Estimates, from a fitted model

Columns: ML-estimated band gap [electron volts]; ML-estimated bulk modulus B [gigapascals]
CdIn1.8Gd0.2Se4 is 1.7 38.3
EuS6 is 1.7 20.0
RbVCuO4 is 1.8 48.1
LiEuSiSe4 is 1.6 36.1
FeGeN2 is 1.6 184
Cu3TaSe2S2 (Cmm2, no. 35) is 2.5 43.5
Zn0.05Co0.95O is 3.0 175
CaH2SeO5 is 5.1 54
SrZnSnS4 is 2.9 37.6
Sr2PtC2 (I4/mmm, no. 139) is 0.73 66
K0.8Cs0.2SmS2 is 3.6 43.2
CaBaSF is 2.9 55
Cd0.9Sr0.1Se is 1.9 51
Gd1.99O2SSr0.01 is 4.7 116
PSeBr is 2.4 14.5
Ca1.8Mn0.2S3 is 2.1 56
Hg6S5H2 is 2.0 22.4
Bi9O20Ru3Si is 1.9 81
As2O7WZn is 3.5 49.1
BiTeH is 0.49 26.6
Bi1.94In0.06Te3 is 0.22 34.7
KSn2As2B3S14 is 2.4 17.4
Sr2CaP2 is 2.0 41.5
Cu2Se5 (P2_12_12_1, no. 19) is 0.9 41.8
Cs2LiSbBr6 is 2.7 14.4
ZrCr2S0.64O7.36 (P-3m1, no. 164) is 3.0 97
Mg2CuO2Cl2 is 2.4 57
TaGa4Fe2Ag7S14 is 1.7 60
Sr3La2O6 is 5.0 91
Cs2Er2ZrI6Br6 is 3.0 10.8
Ge0.16TeSn0.84 is 0.29 36.0
CsYb0.04Cd0.96Br3 (P6_3/mmc, no. 194) is 4.0 16.4